None of the values below was calculated or measured; each is a machine-learned estimate of what the named method would yield. Some random noise has been added.

Density functional theory with ML-HSE06 puts the binding energy (energy released when two neutral defects form a neutral pair) for an extra N atom between lattice sites directly beside the Ru_Ge substitutional defect in SiGe at 1.0 eV.
With the ML-HSE06 functional, the pairing energy (isolated neutral defects minus neutral pair, positive if bound) for the Au_i defect in the first coordination shell of substitutional In in silicon works out to about 1.4 eV.
Estimated binding energy (neutral pair relative to its separate neutral parts, positive if bound) for SiGe, ordered as zinc blende (the real alloy is random) with substitutional Na on the Si site sitting right next to Nb on the Ge sublattice (ML-HSE06): 2.65 eV.
When a complex of Au at a site normally held by Ge and one Hf atom in place of a host Ge atom at nearest-neighbour separation in SiGe is treated with ML-HSE06, the neutral-pair binding energy (positive when the pair is more stable than its separate neutral parts) is 0.35 eV.
Applied to an interstitial C atom and a substitutional Br atom side by side in Si, ML-HSE06 gives the pairing energy (isolated neutral defects minus neutral pair, positive if bound) as about 1.7 eV.
ML-HSE06 total association energy (energy released when the vacancy and all dopants come together, all species neutral) for a vacancy with one Te and three P on neighbouring lattice sites in Ge (Fd-3m): 6.7 eV.
For the N-on-Si substitution next to one Zr atom in an interstitial position in SiGe, we find the ML-HSE06 association energy (energy released on pairing, with all species neutral) to be 2.69 eV.
If you need the binding energy (separated minus paired, all defects neutral) for C substituting for Ge in the first coordination shell of substitutional W on the Si site in SiGe, ML-HSE06 gives 1.6 eV.
For Si (Fd-3m) containing Cr at a site normally held by Si and substitutional As as nearest neighbours, we find the ML-HSE06 binding energy (energy released when two neutral defects form a neutral pair) to be 2.0 eV.
The neutral binding energy (referenced to the two isolated neutral defects, positive if pairing is favoured) obtained with ML-HSE06 for the nearest-neighbour configuration of Si on the Ge sublattice and the Nb interstitial in Ge (Fd-3m) is 0.3 eV.
We report the ML-HSE06 binding energy (separated minus paired, all defects neutral) for a pair of adjacent defects in SiGe (F-43m) comprising the Cr_i defect and one Ta atom in an interstitial position as about 0.3 eV.
The value we adopt for the ML-HSE06 defect-defect binding energy of a defect pair in SiGe (F-43m) with a single Zn interstitial next to substitutional Ni on the Ge site (remark: all defects neutral) is 1.87 eV.
For one Ta atom in place of a host Si atom adjacent to one Ta atom in an interstitial position in silicon (remark: all defects neutral), ML-HSE06 gives the defect-pair binding energy as 1.89 eV.
For a pair of adjacent defects in SiGe comprising one Na atom in place of a host Si atom and a single Si vacancy, the pair dissociation energy (energy needed to split the neutral pair into isolated neutral defects) expected from ML-HSE06 is 2.3 eV.
In this work, the stepwise interstitial binding energy for interstitial Li bound to a cluster of two Ga substituted next to a vacancy in germanium (remark: all defects neutral) at the ML-HSE06 level is 1.75 eV.
ML-HSE06 predicts the interstitial-to-cluster binding energy for silicon containing a single Nb interstitial attached to a vacancy whose nearest neighbours include two B (remark: all defects neutral) to be about 3.9 eV.
The short answer is that the ML-HSE06 pair dissociation energy (energy needed to split the neutral pair into isolated neutral defects) for an interstitial W atom and an extra B atom between lattice sites on neighbouring sites in SiGe, ordered as zinc blende (the real alloy is random) is about 1.5 eV.
Estimated binding energy (cost of moving the two defects far apart, all species neutral) for one Nb atom in place of a host Si atom as a nearest neighbour of interstitial Fe in silicon (ML-HSE06): 1.7 eV.
